Approximate values from a learned model for possibly hypothetical materials:

Crystal; Space group; Theory; Result
Mg2ZrIr3; Cmmm; ML-r2SCAN; plasma frequency 5.5 eV
Mg14NbZn; P-6m2; ML-r2SCAN; plasma frequency 3.8 eV
BiPd; Pnma; ML-r2SCAN; plasma frequency 5.6 eV
Mg2Zn16Si; R3m; ML-r2SCAN; plasma frequency 5.2 eV
In2AsTe; P4/mmm; ML-r²SCAN+rVV10; plasma frequency 6.3 eV
Zr6Ni7Sn2Ge4; P-4m2; ML-r2SCAN; plasma frequency 1.8 eV
Y6Cu5Ag; Cmmm; ML-r2SCAN; plasma frequency 4.5 eV
La2Pd6B; R-3m; ML-r2SCAN; plasma frequency 3.4 eV
Y2CuAs; Amm2; ML-r2SCAN; plasma frequency 3.0 eV
V2NiSi; P4/mmm; ML-r2SCAN; plasma frequency 4.0 eV
Ba2Rh3Al; Pmm2; ML-r2SCAN; plasma frequency 3.0 eV
Ti3VAsPb; Pnma; ML-r2SCAN; plasma frequency 1.9 eV
MgTa2Ir2; P4/mbm; ML-r2SCAN; plasma frequency 3.5 eV
DyAl; Pm-3m; ML-r2SCAN; plasma energy in r2SCAN 3.8 eV
Mg2SbN; R-3m; ML-r2SCAN; plasma frequency 6.3 eV
Fe5AlPd; P4/mmm; ML-r2SCAN; plasma frequency 5.2 eV
Zr5FePt2; Pbam; ML-r2SCAN; plasma frequency 2.4 eV
HfV3ZnSbC2; P3m1; ML-r2SCAN; plasma frequency 2.8 eV
ordered Ba1.5Ca1.5Si; Pmmm; ML-r2SCAN; plasma frequency 1.2 eV
Mo3Be4B4; I4/mmm; ML-r2SCAN; plasma frequency 4.1 eV
Sc6ZnAl5; Cmmm; ML-r2SCAN; plasma frequency 3.1 eV
MnVCr2NiSe8; R3; ML-r2SCAN; plasma frequency 1.4 eV
Sc2Cu; I4/mmm; ML-r2SCAN; plasma frequency 3.6 eV
Y6Ta13Nb5Zn9C15; P1; ML-r2SCAN; plasma frequency 2.0 eV